Read every value below as a machine-learned estimate of what the stated method would give, not as a calculation or measurement. Some random noise has been added.

As for zinc-blende ZnSe with H at a site normally held by Se sitting right next to W at an interstitial site, the binding energy (drop in energy from two distant neutral defects to one neutral pair) with estimated HSE06 comes out at about 1.8 eV.
According to estimated HSE06, the binding energy (cost of moving the two defects far apart, all species neutral) for P at a site normally held by Te in the first coordination shell of a single C atom replacing Te in zinc-blende ZnTe equals 0.1 eV.
System: a complex of O substituting for P and Co at an interstitial site at nearest-neighbour separation in InP (F-43m) (remark: all defects neutral); functional: estimated HSE06; pairwise binding energy: about 0.7 eV.
When S at a site normally held by O and one Ga atom in place of a host Cu atom side by side in cuprite Cu2O is treated with estimated HSE06, the binding energy (energy released when two neutral defects form a neutral pair) is about -0.2 eV.
With exchange and correlation described by estimated HSE06, the defect-pair binding energy (all species neutral, positive for attraction) for the P-on-Ga substitution and an extra Ti atom between lattice sites side by side in wurtzite GaN is about 0.8 eV.
Property: pair binding energy; system: N on the P sublattice directly beside a single Pd interstitial in GaP (remark: all defects neutral); estimated HSE06 value: 0.5 eV.
The association energy (energy released on pairing, with all species neutral) obtained with estimated HSE06 for F occupying one P site adjacent to the F-on-P substitution in zinc-blende GaP is about 1.03 eV.
Estimated HSE06 predicts the pair binding energy (energy of the isolated neutral defects minus that of the neutral pair) for a defect pair in HfO2 (P21/c) with the Cr_Hf substitutional defect next to W substituting for Hf to be 1.2 eV.
